Formula & Symmetry & Functional & Young's modulus [GPa] \\
\hline
U$_{2}$Cu$_{2}$Sb$_{2}$Pt$_{3}$ & F-43m & ML-r2SCAN & 96 \\
Fe$_{7}$Cu$_{3}$O$_{15}$ & Cc & ML-r2SCAN+U & 201 \\
BaSeS$_{3}$ & Pnma & ML-r2SCAN+rVV10 & 47.7 \\
Ca$_{5}$MgZr$_{9}$Pd & P-4m2 & ML-r2SCAN & 66 \\